Estimated by a model fitted to DFT

ML-predicted r²SCAN+rVV10 predicts that TiGe<sub>2</sub>(001) [Fddd]/Sn(100) [I4<sub>1</sub>/amd] has a work per unit area to separate the interface into two free surfaces of 1.4 J/m^2. ML-predicted r²SCAN+rVV10 gives TiH<sub>2</sub>(101) [I4/mmm]/Hf<sub>2</sub>Ge(101) [I4/mcm] a work per unit area to separate the interface into two free surfaces of 2.32 J/m^2. ML-predicted r²SCAN+rVV10 predicts that Zr(0001) [P6<sub>3</sub>/mmc]/InP(111)B [F-43m] (remark: this method failed a lab check: work of separation) has a work per unit area to separate the interface into two free surfaces of 3.3 J/m^2. ML-predicted r²SCAN+rVV10 predicts that Ru(0001) [P6<sub>3</sub>/mmc]/LiO(0001) [P6<sub>3</sub>/mmc] (remark: this method failed a lab check: work of separation) has a work per unit area to separate the interface into two free surfaces of 0.99 J/m^2. ML-predicted r²SCAN+rVV10 predicts that SiO<sub>2</sub>(110) [I-42d]/GaF<sub>3</sub>(01-12) [R-3c] has a work per unit area to separate the interface into two free surfaces of 2.67 J/m^2. ML-predicted r²SCAN+rVV10 gives In(101) [I4/mmm]/Tc(10-11) [P6<sub>3</sub>/mmc] a work per unit area to separate the interface into two free surfaces of 2.97 J/m^2. ML-predicted r²SCAN+rVV10 predicts that WP<sub>2</sub>(021) [Cmc2<sub>1</sub>]/Zr(0001) [P6<sub>3</sub>/mmc] has a work per unit area to separate the interface into two free surfaces of 4.43 J/m^2. ML-predicted r²SCAN+rVV10 gives TmNiSb(110) [F-43m]/ZnCl<sub>2</sub>(010) [Pna2<sub>1</sub>] a work per unit area to separate the interface into two free surfaces of 1.35 J/m^2. ML-predicted r²SCAN+rVV10 gives Nb<sub>2</sub>Se<sub>9</sub>(010) [P-1]/CdSiAs<sub>2</sub>(101) [I-42d] a work per unit area to separate the interface into two free surfaces of 0.45 J/m^2. ML-predicted r²SCAN+rVV10 predicts that Cd(0001)/Sc<sub>2</sub>Si<sub>2</sub>O<sub>7</sub>(110) (remark: this method failed a lab check: a work of adhesion's change between two substrates) has a reversible work per unit area to separate the interface into two free surfaces of 0.45 J/m^2. ML-predicted r²SCAN+rVV10 gives P4/mmm TiAl(001) on I41md NbAs(103) a work per unit area to separate the interface into two free surfaces of 4.08 J/m^2. ML-predicted r²SCAN+rVV10 predicts that P42/mnm GeO2(101) on Pnma Ca2SiO4(110) has a work per unit area to separate the interface into two free surfaces of 0.64 J/m^2. ML-predicted r²SCAN+rVV10 gives Bi<sub>4</sub>Se<sub>3</sub>(0001) [R-3m]/Sr<sub>3</sub>As<sub>4</sub>(010) [Fdd2] (remark: this method failed a lab check: work of separation) a work per unit area to separate the interface into two free surfaces of 0.58 J/m^2. ML-predicted r²SCAN+rVV10 gives P63/mmc SrAgP(10-10) on Fm-3m GeTe(100) a work per unit area to separate the interface into two free surfaces of 0.74 J/m^2. ML-predicted r²SCAN+rVV10 gives W(110) [Pm-3n]/AlF<sub>3</sub>(11-20) [R-3c] (remark: this method failed a lab check: work of separation) a work per unit area to separate the interface into two free surfaces of 1.08 J/m^2. ML-predicted r²SCAN+rVV10 predicts that Os(0001)/Nb<sub>2</sub>C(01−11) (remark: this method has passed no lab check, and failed one on pairs that react) has a reversible work per unit area to separate the interface into two free surfaces of 4.8 J/m^2.